Compound  Symmetry  Theory  Electron effective mass m* [mₑ]
C$_{14}$H$_{14}$Sn  Pbcm  ML-r2SCAN+rVV10  2.34
Hf$_{4}$BaN$_{6}$  P2$_{1}$/m  ML-DFT-r2SCAN  0.79
Ni3BBrO8  Pc  ML-r2SCAN+U  2.21
Mn$_{3}$Cu$_{2}$O$_{8}$  C2  ML-DFT-r2SCAN  3.0